{"formula": "Hg2GeO4", "sg": "I-4", "xc": "ML-r²SCANh", "mean atomic volume [Å³ per atom]": 15.3}